Estimated by a model fitted to DFT

compound & theory & work of separation [J/m²] \\
\hline
cubic Ge(111)/rhombohedral RbSmO2(10-11) interface & estimated r2SCAN+rVV10 & 0.76 \\
Fddd TiGe2(010) on P6/mmm VB2(10-12) & estimated r2SCAN+rVV10 & 3.01 \\